Machine-learning estimates, not calculations

Task: estimate the ML-estimated r2SCAN+rVV10 result for Si(110) deposited on SiS2(010).
Answer: work of separation 0.2 J/m^2

Task: estimate the ML-estimated r2SCAN+rVV10 result for Er(10-11) deposited on TiAl(101).
Answer: work of separation 2.7 J/m^2

Q: What does ML-estimated r2SCAN+rVV10 give for Pt(110) deposited on Ta2C(0001)?
A: The work of separation is 6.24 J/m^2.

Q: What does ML-estimated r2SCAN+rVV10 give for tetragonal MoO2(100) deposited on CuScO2(11-22) (remark: this method failed a lab check: work of separation)?
A: The work of separation is 1.59 J/m^2.

Q: What does ML-estimated r2SCAN+rVV10 give for the V(110)/zircon-type HfSiO4(100) interface (remark: this method failed a lab check: a work of adhesion's change between two substrates)?
A: The work of separation is 1.68 J/m^2.

Task: estimate the ML-estimated r2SCAN+rVV10 result for Fe(110) deposited on SrF2(111) (remark: this method failed a lab check: work of separation).
Answer: work of separation 0.54 J/m^2

Q: What does ML-estimated r2SCAN+rVV10 give for Nb5B6(010) deposited on CdCl2(0001) (remark: this method failed a lab check: work of separation)?
A: The work of separation is 1.3 J/m^2.

Task: estimate the ML-estimated r2SCAN+rVV10 result for I4/mcm W5Si3(110) on P63/mmc Cr2AlC(0001).
Answer: work of separation 5.5 J/m^2

Q: What does ML-estimated r2SCAN+rVV10 give for TaN(11-20) [P-62m] deposited on CuInTe2(001) (remark: this method failed a lab check: work of separation)?
A: The work of separation is 0.64 J/m^2.

Task: estimate the ML-estimated r2SCAN+rVV10 result for P63/mmc Mg(0001) on P63/mmc CuAlO2(10-10) (remark: this method failed a lab check: work of separation).
Answer: work of separation 0.77 J/m^2

Q: What does ML-estimated r2SCAN+rVV10 give for Al(110) deposited on ScPdSb(110) (remark: this method failed a lab check: work of separation)?
A: The work of separation is 1.77 J/m^2.

Q: What does ML-estimated r2SCAN+rVV10 give for Ti3AlN(100) deposited on RbYS2(0001) (remark: this method failed a lab check: work of separation)?
A: The work of separation is 0.26 J/m^2.

Task: estimate the ML-estimated r2SCAN+rVV10 result for LuN(100) deposited on SrTiO3(110).
Answer: work of separation 1.27 J/m^2

Q: What does ML-estimated r2SCAN+rVV10 give for Tb2O2Te(101) deposited on CaGeN2(110)?
A: The work of separation is 1.39 J/m^2.

Q: What does ML-estimated r2SCAN+rVV10 give for Fe4N(100) deposited on Pd7Se4(010)?
A: The work of separation is 3.59 J/m^2.

Task: estimate the ML-estimated r2SCAN+rVV10 result for MgNb2O6(100) deposited on Si(110).
Answer: work of separation 1.07 J/m^2

Task: estimate the ML-estimated r2SCAN+rVV10 result for C2/m TaTe2(20-1) on R-3 NaBiO3(0001) (remark: this method failed a lab check: work of separation).
Answer: work of separation 0.31 J/m^2

Q: What does ML-estimated r2SCAN+rVV10 give for Ta2AlC(0001) deposited on ZnSe(100) (remark: this method failed a lab check: work of separation)?
A: The work of separation is 2.62 J/m^2.

Q: What does ML-estimated r2SCAN+rVV10 give for P42/mnm TiO2(100) on I41/amd ScVO4(100)?
A: The work of separation is 0.32 J/m^2.

Q: What does ML-estimated r2SCAN+rVV10 give for the RuAl(110)/fluorite-type SrF2(111) interface (remark: this method failed a lab check: a work of adhesion's change between two substrates)?
A: The work of separation is 0.49 J/m^2.

Q: What does ML-estimated r2SCAN+rVV10 give for the Be(0001)/N-terminated TaN(10−12) (tungsten carbide type) interface (remark: this method has passed no lab check, and failed one on pairs that react)?
A: The work of separation is 2.92 J/m^2.

Q: What does ML-estimated r2SCAN+rVV10 give for NbGe2(10-11) deposited on YGa2(11-20)?
A: The work of separation is 2.36 J/m^2.

Q: What does ML-estimated r2SCAN+rVV10 give for Ti3O(10-10) deposited on Ta2AlC(0001)?
A: The work of separation is 4.27 J/m^2.

Q: What does ML-estimated r2SCAN+rVV10 give for Ba2TiO4(001) deposited on NaYS2(10-14)?
A: The work of separation is 1.02 J/m^2.

Task: estimate the ML-estimated r2SCAN+rVV10 result for Pm(0001) deposited on KPrS2(10-14) (remark: this method failed a lab check: work of separation).
Answer: work of separation 1.16 J/m^2

Task: estimate the ML-estimated r2SCAN+rVV10 result for NiB(111) deposited on CoAl(110).
Answer: work of separation 4.06 J/m^2

Q: What does ML-estimated r2SCAN+rVV10 give for LaMg3(100) deposited on PbSb2O6(10-12) (remark: this method failed a lab check: work of separation)?
A: The work of separation is 3.77 J/m^2.

Q: What does ML-estimated r2SCAN+rVV10 give for LaRu2(100) deposited on MgIn2S4(100) (remark: this method failed a lab check: work of separation)?
A: The work of separation is 2.83 J/m^2.

Q: What does ML-estimated r2SCAN+rVV10 give for Cu(111) deposited on LaTe(100)?
A: The work of separation is 1.62 J/m^2.

Task: estimate the ML-estimated r2SCAN+rVV10 result for NbC(100) deposited on Mo3Al2C(100).
Answer: work of separation 3.19 J/m^2

Q: What does ML-estimated r2SCAN+rVV10 give for the Y(0001)/delafossite-type PtCoO2(11−20) interface (remark: this method has passed no lab check, and failed one on pairs that react)?
A: The work of separation is 4.74 J/m^2.

Task: estimate the ML-estimated r2SCAN+rVV10 result for Pnma Ru2Si(001) on Fm-3m TiC(100).
Answer: work of separation 3.02 J/m^2